Calculated results with some random noise added

Task: estimate the approximate HSE06 result for interstitial H complexed with As-site O in ZB gallium monoarsenide.
Answer: binding energy (positive if they attract) (between neutral defects) 2.48 eV

Task: estimate the approximate HSE06 result for a La monovacancy complexed with O-site N in A-lanthanum sesquioxide (remark: the host may rearrange around N_O–v_La(0); the host may rearrange around v_La(0)).
Answer: binding energy (positive if they attract) (between neutral defects) 4.22 eV

Q: What does approximate HSE06 give for Zr-site Si complexed with Zr-site La in monoclinic zirconium(IV) oxide (space group P21/c)?
A: The binding energy (positive if they attract) (La_Zr(-1) + Si_Zr(+1) → La_Zr–Si_Zr(0)) is 1.15 eV.

Q: What does approximate HSE06 give for Al on Hf's site next to interstitial F in monoclinic HfO2 (space group P21/c) (remark: Al_Hf–F_i(0) can rearrange into a lower defect; Al_Hf–F_i can rearrange into a lower defect; the host may rearrange around F_i(0); F_i can rearrange into a lower defect)?
A: The binding energy (positive if they attract) (Al_Hf(0) + F_i(0) → Al_Hf–F_i(0)) is 2.62 eV.

Task: estimate the approximate HSE06 result for S-site Se complexed with Mo-site Re in 2H-moly disulfide (space group P63/mmc) (remark: the donor level of Re_Mo is probably too deep).
Answer: binding energy (positive if they attract) (Fermi level at the valence band's top) 0.06 eV

Task: estimate the approximate HSE06 result for a beryllium divacancy in wurtzite beryllium monoxide (space group P63mc) (remark: v_Be–v_Be can rearrange into a lower defect).
Answer: transition level above valence band (-1/-2) 2.75 eV

Task: estimate the approximate HSE06 result for interstitial H complexed with O-site F in romarchite (tin(II) oxide).
Answer: binding energy (positive if they attract) (between neutral defects) 0.46 eV

Task: estimate the approximate HSE06 result for an O monovacancy complexed with Ga-site Mg in β-gallium sesquioxide (space group C2/m).
Answer: binding energy (positive if they attract) (Mg_Ga(-1) + v_O(0) → Mg_Ga–v_O(-1)) 0.03 eV

Q: What does approximate HSE06 give for an O monovacancy complexed with Al-site Mg in theta-aluminum(III) oxide?
A: The binding energy (positive if they attract) (Mg_Al(-1) + v_O(0) → Mg_Al–v_O(-1)) is 0.36 eV.

Task: estimate the approximate HSE06 result for Al on B's site next to C on B's site in h-BN (space group P63/mmc).
Answer: transition level above valence band (0/-1) 4.55 eV

Task: estimate the approximate HSE06 result for an O monovacancy complexed with O-site N in rhombohedral lanthanum aluminium oxide.
Answer: binding energy (positive if they attract) (N_O(-1) + v_O(+1) → N_O–v_O(0)) 0.34 eV

Q: What does approximate HSE06 give for interstitial Cl complexed with Sb on a lattice site in diamond cubic elemental silicon (space group Fd-3m)?
A: The binding energy (positive if they attract) (Sb_Si(+1) + Cl_i(0) + e⁻ → Sb_Si–Cl_i(0)) is 0.3 eV.